ML estimates (not calculations)

Q: What does ML-r²SCAN+rVV10 with HSE06 band edges give for Co (0001) on orthorhombic perovskite-type LaInO<sub>3</sub> (010)?
A: The n-type barrier height is 1.77 eV.

Task: estimate the ML-r²SCAN+rVV10 result for ThN (100) on top of Si (110), coincidence cell 4 (remark: this method failed a lab check).
Answer: work per unit area to separate the interface into two free surfaces 2.32 J/m2

Task: estimate the ML-r²SCAN with HSE06 band edges result for 6H-SiC (000-1) contacted by ScRh (remark: this method failed a lab check).
Answer: n-type barrier height 1.58 eV

Task: estimate the ML model of an optimally tuned hybrid with spin-orbit coupling result for zinc beryllium selenide (ZnBeSe<sub>2</sub>) (I-42d, tetragonal).
Answer: estimated band gap 4.03 eV

Q: What does ML-r²SCAN+rVV10 give for Sn<sub>3</sub>(BBr<sub>4</sub>)Br<sub>5</sub> (P2<sub>1</sub>/c, monoclinic)?
A: The formation enthalpy is -0.74 eV per atom.

Task: estimate the ML-r²SCAN+rVV10 result for Al<sub>0.75</sub>B<sub>0.16</sub>Ti<sub>0.05</sub>Si<sub>0.04</sub>O<sub>1.545</sub> glass (remark: a learned potential made the glass).
Answer: Young's modulus 137 GPa

Task: estimate the ML-r²SCAN+U result for Y<sub>2</sub>Sc<sub>4</sub>GaFeO<sub>12</sub> (P2<sub>1</sub>/c, monoclinic).
Answer: shear modulus 86 GPa

Task: estimate the ML-r²SCAN+rVV10 result for Yb (110) on top of Rh (111), coincidence cell 3 (remark: this method failed a lab check).
Answer: work per unit area to separate the interface into two free surfaces 3.60 J/m2